Machine-learning estimates, not calculations

Crystal  Method  Remark  Result
SrPd5 (0001)/NdCd (110)  surrogate r²SCAN+rVV10  -  work per unit area to separate the interface into two free surfaces 3.6 J/m²
Cu(111) on Sn-ended CaSnO3(010) (orthorhombic perovskite structure)  surrogate r²SCAN+rVV10  this method failed a lab check: a work of adhesion's change between two substrates  reversible work per unit area to separate the interface into two free surfaces 1.6 J/m²
P63/mmc Zr(10-10) on I4/mmm Ca2ZnN2(110)  surrogate r²SCAN+rVV10  this method failed a lab check: work of separation  work per unit area to separate the interface into two free surfaces 2.49 J/m²
CaSe (100)/LaOF (001)  surrogate r²SCAN+rVV10  -  work per unit area to separate the interface into two free surfaces 1.3 J/m²
Nb3Pt (110)/Mo3Ge (110)  surrogate r²SCAN+rVV10  -  work per unit area to separate the interface into two free surfaces 6.3 J/m²
TmIn3 (110)/CaTe (100)  surrogate r²SCAN+rVV10  this method failed a lab check: work of separation  work per unit area to separate the interface into two free surfaces 0.73 J/m²
Zr2Ni (110)/CaTe (100)  surrogate r²SCAN+rVV10  this method failed a lab check: work of separation  work per unit area to separate the interface into two free surfaces 1.37 J/m²
PdCoO2 (01-15)/BaS3 (001)  surrogate r²SCAN+rVV10  this method failed a lab check: work of separation  work per unit area to separate the interface into two free surfaces 1.36 J/m²
I4/mmm In(001) on P63/mmc Hf(10-10)  surrogate r²SCAN+rVV10  -  work per unit area to separate the interface into two free surfaces 2.54 J/m²
Na (110)/FeSi-type CoSi (110) interface  surrogate r²SCAN+rVV10  this method has passed no lab check, and failed one on pairs that react  reversible work per unit area to separate the interface into two free surfaces 1.5 J/m²
TiAl(101) on Ta2B(101) (CuAl2 structure)  surrogate r²SCAN+rVV10  this method has passed no lab check, and failed one on pairs that react  reversible work per unit area to separate the interface into two free surfaces 3.94 J/m²
ScAl3 (100)/Ge3N4 (10-10)  surrogate r²SCAN+rVV10  this method failed a lab check: work of separation  work per unit area to separate the interface into two free surfaces 2.64 J/m²
cubic GeTe (100)/PbZrO3 (001)  surrogate r²SCAN+rVV10  -  work per unit area to separate the interface into two free surfaces 0.78 J/m²
TiH2 (101)/cubic GeTe (111)  surrogate r²SCAN+rVV10  this method failed a lab check: work of separation  work per unit area to separate the interface into two free surfaces 0.88 J/m²
Nb3Te (100)/VIr3 (100)  surrogate r²SCAN+rVV10  -  work per unit area to separate the interface into two free surfaces 5.14 J/m²
Fd-3m YRh2(110) on Pmmn CuTe(001)  surrogate r²SCAN+rVV10  -  work per unit area to separate the interface into two free surfaces 1.64 J/m²
Ag (100)/Al (110)  surrogate r²SCAN+rVV10  -  work per unit area to separate the interface into two free surfaces 1.86 J/m²
Cs2ZrCl6 (100)/CaCd2P2 (0001)  surrogate r²SCAN+rVV10  -  work per unit area to separate the interface into two free surfaces 0.2 J/m²
P63/mmc CaIn2P2(10-10) on R-3m Ba3V2O8(01-12)  surrogate r²SCAN+rVV10  -  work per unit area to separate the interface into two free surfaces 0.51 J/m²
NbIr3 (100)/trigonal Si3N4 (10-10)  surrogate r²SCAN+rVV10  this method failed a lab check: work of separation  work per unit area to separate the interface into two free surfaces 3.18 J/m²
NbAs (001)/MoP (0001)  surrogate r²SCAN+rVV10  -  work per unit area to separate the interface into two free surfaces 5.02 J/m²
Lu2Sn2O7 (110)/Ca2Ta2O7 (110)  surrogate r²SCAN+rVV10  -  work per unit area to separate the interface into two free surfaces 3.23 J/m²
P63/mmc Ti(0001) on Fm-3m ScB12(110)  surrogate r²SCAN+rVV10  -  work per unit area to separate the interface into two free surfaces 5.97 J/m²
CuAu (110)/Mg3BN3 (10-10)  surrogate r²SCAN+rVV10  this method failed a lab check: work of separation  work per unit area to separate the interface into two free surfaces 1.47 J/m²
Ca3PN (100)/BaSe (100)  surrogate r²SCAN+rVV10  -  work per unit area to separate the interface into two free surfaces 0.77 J/m²
NiAl (110)/VN (100)  surrogate r²SCAN+rVV10  -  work per unit area to separate the interface into two free surfaces 1.68 J/m²
P21 HfZrO4(001) [ferroelectric hafnia (100)] on Fm-3m BaSe(100)  surrogate r²SCAN+rVV10  -  work per unit area to separate the interface into two free surfaces 0.69 J/m²
MgPd (110)/YPt2 (110)  surrogate r²SCAN+rVV10  -  work per unit area to separate the interface into two free surfaces 2.52 J/m²
CrB (111)/VH2 (111)  surrogate r²SCAN+rVV10  -  work per unit area to separate the interface into two free surfaces 3.41 J/m²
Mo2B (101)/Pd4Se (110)  surrogate r²SCAN+rVV10  -  work per unit area to separate the interface into two free surfaces 4.68 J/m²
SrCuAs (0001)/PbF2 (111)  surrogate r²SCAN+rVV10  -  work per unit area to separate the interface into two free surfaces 1.03 J/m²
Cu3Au (111)/Sn-terminated 211 MAX-type Ti2SnC (0001) interface  surrogate r²SCAN+rVV10  this method has passed no lab check, and failed one on pairs that react  reversible work per unit area to separate the interface into two free surfaces 2.38 J/m²